Estimates, from a fitted model

Table. ML-estimated thermionic work function [electron volts].
Ca3TlTe 3.01
Tb2Pr3Co3Ge2O16 4.78
TlBi0.8Sb0.2Te2 4.76
LuAl3C3 3.06
P0.9958Se0.0042 4.27
Bi1.94As0.06Se1.15S1.85 5.23
Rb6HgTe4 3.67
OH5I2SnCl3 (space group No. 221) 4.74
Sn0.8Ge0.2Se 4.81
K6AlSb3 2.68
Sr3AlO 2.63
Fe2.98O2.4Se1.6 (space group No. 227) 4.77
PdC2 4.64
Sr0.09La0.91MnO3 4.36
Ce0.8Ca0.2B6 2.57
Sn3S4 4.67
La0.14Ca0.86B6 2.78
Ca0.07La0.93B6 2.77
Li5Gd3Al2Ge5 3.28
CsBe2As2 2.20
Ta0.96Nb0.04C0.91 (space group Fm-3m) 4.11
MgSe2(OAs)2 5.09
I3H6SiCN 4.74
K0.64Sr0.36Fe2As2 1.29
Sc3Te4 4.40
MnO2.01Cl0.012Br0.008 (space group No. 136) 7.40
Cu3Tl2S4 4.49
Sr2C 2.20
Zr0.94Hf0.06 3.84
Ti0.8Rh0.2Te2 5.07
NbSnBr (space group No. 156) 4.12
MnIS3 5.01